Neural-network predictions for real and hypothetical materials (not calculations):

Na5MnO6 in C2/m / ML-r²SCAN / refractive index: 2.33
BaNi2S3 in Cmcm / ML-r2SCAN and r2SCAN+rVV10 / refractive index: 2.97
Fe7GaO12 in C2/c / ML-HSE / refractive index: 2.31
GeV2O7 in C2 / ML-r2SCAN+U, of the electrons alone, at long wavelengths / refractive index: 2.00